# Learned estimates of DFT results for known or invented materials

Task: estimate the ML-DFT (r2SCAN) result for TiIr in contact with c-BN(110).
Answer: interfacial energy γ 2.91 J/m2

Task: estimate the ML-DFT (r2SCAN) result for W$_2$B in contact with In$_2$AsP(110).
Answer: interfacial energy γ 1.87 J/m2

Q: What does ML-DFT (r2SCAN) give for CoAl on InAs(001)?
A: The interfacial energy γ is 1.37 J/m2.

Q: What does ML-DFT (r2SCAN) give for Sc$_3$In in contact with Ge(110)?
A: The interfacial energy γ is -1.53 J/m2.

Task: estimate the ML-DFT (r2SCAN) result for Y$_5$Sn$_3$ in contact with Si(111).
Answer: interfacial energy γ 0.24 J/m2

Q: What does ML-DFT (r2SCAN) give for Ir2P on GaN(0001)?
A: The interfacial energy γ is 1.39 J/m2.

Q: What does ML-DFT (r2SCAN) give for TiOs in contact with AlSb(001)?
A: The interfacial energy γ is 1.15 J/m2.

Task: estimate the ML-DFT (r2SCAN) result for RhTe$_2$ in contact with 3C-SiC(110).
Answer: interfacial energy γ 1.90 J/m2

Q: What does ML-DFT (r2SCAN) give for NbPtSi on CdTe(001)?
A: The interfacial energy γ is 1.25 J/m2.

Q: What does ML-DFT (r2SCAN) give for Y$_2$C in contact with CdS(0001)?
A: The interfacial energy γ is -3.34 J/m2.

Task: estimate the ML-DFT (r2SCAN) result for MoP on 3C-SiC(001).
Answer: interfacial energy γ 1.88 J/m2

Q: What does ML-DFT (r2SCAN) give for LaPb3 on GaN(0001)?
A: The interfacial energy γ is 0.84 J/m2.